Output of a DFT surrogate for possibly hypothetical materials.

At the ML-r²SCAN level, the (110) surface of MnTi2O5 in Cmcm shows an ionization potential of 5.22 eV.